ML-HSE gives the Mg2SSe(112) surface (P-4m2) (from the bulk band edges) an ionization potential of 6.91 eV.